A fitted model's guesses for materials that may not exist (not calculations)

formula  space group  system  method  ionisation energy [eV]
TiKO3  P-1, no. 2  (001) surface  ML-r2SCAN meta-GGA  4.2
Zn8Mg15GeSe16S8  P1, no. 1  (11-1) surface  ML-r2SCAN meta-GGA  5.5
CuBS2  P-4m2, no. 115  (113) surface  ML-r2SCAN+D4  5.3
BaRbBr3  Pnma, no. 62  (001) surface  ML-r2SCAN meta-GGA  6.5